Surrogate-model predictions

* Ta(110) covered by Hf5Si3(10-11): estimated r2SCAN+rVV10 work per unit area to separate the interface into two free surfaces 3.93 J/m^2
* RbCaF3(110) covered by Pt2Ge3(100): estimated r2SCAN+rVV10 (remark: this method failed a lab check: work of separation) work per unit area to separate the interface into two free surfaces 0.74 J/m^2
* Zr5Si3(10-10) covered by Sc3InN(110): estimated r2SCAN+rVV10 work per unit area to separate the interface into two free surfaces 2.84 J/m^2
* cubic C(110) covered by GaGeTe(0001): estimated r2SCAN+rVV10 work per unit area to separate the interface into two free surfaces 0.66 J/m^2
* HfGe2(010) covered by VN(100): estimated r2SCAN+rVV10 work per unit area to separate the interface into two free surfaces 2.17 J/m^2
* Ca(001) on W-ended W2B(001) (CuAl2 structure): estimated r2SCAN+rVV10 (remark: this method has passed no lab check, and failed one on pairs that react) reversible work per unit area to separate the interface into two free surfaces 2.49 J/m^2
* PrBr3(10-10) covered by NbB2(0001): estimated r2SCAN+rVV10 (remark: this method failed a lab check: work of separation) work per unit area to separate the interface into two free surfaces 0.89 J/m^2
* RbTbSe2(10-14) covered by HoS(100): estimated r2SCAN+rVV10 (remark: this method failed a lab check: work of separation) work per unit area to separate the interface into two free surfaces 0.66 J/m^2
* Pnma Co2Si(101) on P42/mnm Ti2N(110): estimated r2SCAN+rVV10 work per unit area to separate the interface into two free surfaces 5.17 J/m^2
* Fm-3m Fe3Si(111) on I41/a SrZnF4(112): estimated r2SCAN+rVV10 (remark: this method failed a lab check: work of separation) work per unit area to separate the interface into two free surfaces 1.67 J/m^2
* BaHCl(101) covered by TiAl3(001): estimated r2SCAN+rVV10 (remark: this method failed a lab check: work of separation) work per unit area to separate the interface into two free surfaces 0.99 J/m^2
* Mg2Sn(111) covered by Nb2O5(100): estimated r2SCAN+rVV10 work per unit area to separate the interface into two free surfaces 1.04 J/m^2
* P-3m1 HfTe2(0001) on Pm-3n Mo3Ge(110): estimated r2SCAN+rVV10 work per unit area to separate the interface into two free surfaces 1.89 J/m^2
* P63/mmc Ti(10-11) on Pm-3m ScAl3(110): estimated r2SCAN+rVV10 work per unit area to separate the interface into two free surfaces 3.65 J/m^2
* Bi2Se3(0001) covered by Cs2ZrCl6(110): estimated r2SCAN+rVV10 work per unit area to separate the interface into two free surfaces 0.15 J/m^2
* MoP(10-10) covered by TmIn3(110): estimated r2SCAN+rVV10 work per unit area to separate the interface into two free surfaces 2.26 J/m^2